Estimated by a model fitted to DFT

estimated r2SCAN meta-GGA predicts that migration of the copper interstitial in orthorhombic Si2N2O (No. 36) (doubly positive) has a migration barrier of 0.46 eV.
ML-predicted r2SCAN meta-GGA predicts that migration of the bromine interstitial in CdTe (singly negative) has a migration barrier of 0.9 eV.
ML-estimated HSE06 hybrid DFT gives migration of the germanium interstitial in rutile SnO2 (No. 136) (net charge +4) a migration barrier of 0.44 eV.
ML-r2SCAN meta-GGA predicts that migration of the phosphorus interstitial in rhombohedral YOF (No. 166) (triply positive) has a migration barrier of 1.66 eV.
ML-predicted r2SCAN meta-GGA predicts that migration of the ruthenium interstitial in InP (net charge 0) has a migration barrier of 0.98 eV.
ML-predicted r2SCAN meta-GGA predicts that Au migration by the interstitial mechanism in BeO (P63mc) (wurtzite, charge +1) has a migration barrier of 0.65 eV.
ML-estimated HSE06 hybrid DFT gives migration of the vanadium interstitial in 4H-SiC (No. 186) (triply positive) a migration barrier of 2.77 eV.
ML-estimated HSE06 hybrid DFT predicts that migration of the iron interstitial in bixbyite Sc2O3 (No. 206) (singly positive) has a migration barrier of 1.1 eV.
ML-r2SCAN meta-GGA gives migration of the silicon interstitial in GaSb (net charge 0) a migration barrier of 0.57 eV.
ML-estimated r2SCAN meta-GGA predicts that migration of the strontium interstitial in MgO (doubly positive) has a migration barrier of 1.9 eV.
surrogate r2SCAN meta-GGA gives Ti migration by the interstitial mechanism in ZnO (P63mc) (wurtzite, charge 0) a migration barrier of 1.03 eV.
surrogate r2SCAN meta-GGA predicts that migration of the gallium interstitial in bulk 2H-WSe2 (No. 194) (net charge 0) has a migration barrier of 1.41 eV.
estimated HSE06 hybrid DFT predicts that migration of the zirconium interstitial in tetragonal SrTiO3 (No. 140) (doubly positive) has a migration barrier of 1.65 eV.
ML-predicted r2SCAN meta-GGA gives the fluorine–vacancy pair moving on the tellurium sublattice in ZnTe (singly positive) a migration barrier of 1.93 eV.
ML-estimated r2SCAN meta-GGA gives the manganese–vacancy pair moving on the boron sublattice in zincblende BAs (No. 216) (doubly positive) a migration barrier of 3.83 eV.
surrogate r2SCAN meta-GGA gives the sodium–vacancy pair moving on the silicon sublattice in Si (singly positive) a migration barrier of 2.01 eV.
ML-r2SCAN meta-GGA gives the nickel–vacancy pair moving on the zirconium sublattice in monoclinic ZrO2 (No. 14) (doubly negative) a migration barrier of 3.08 eV.
estimated HSE06 hybrid DFT predicts that migration of the vanadium interstitial in rhombohedral LaAlO3 (No. 167) (triply positive) has a migration barrier of 1.76 eV.
ML-r2SCAN meta-GGA predicts that migration of the sulfur interstitial in monoclinic HfO2 (No. 14) (net charge 0) has a migration barrier of 1.75 eV.
ML-predicted r2SCAN meta-GGA gives migration of the sodium interstitial in bixbyite Y2O3 (No. 206) (singly positive) a migration barrier of 1.27 eV.
ML-HSE06 hybrid DFT gives Fe migration by the vacancy mechanism in In2O3 (Ia-3) (bixbyite, on In's site, paired with a vacancy of In, charge -4) a migration barrier of 1.85 eV.
surrogate r2SCAN meta-GGA predicts that migration of the palladium interstitial in anatase TiO2 (No. 141) (triply positive) has a migration barrier of 1.19 eV.
estimated HSE06 hybrid DFT gives the arsenic–vacancy pair moving on the oxygen sublattice in zircon-type HfSiO4 (No. 141) (singly positive) a migration barrier of 2.71 eV.
ML-estimated r2SCAN meta-GGA predicts that the selenium–vacancy pair moving on the oxygen sublattice in α-quartz GeO2 (No. 152) (doubly positive) has a migration barrier of 2.91 eV.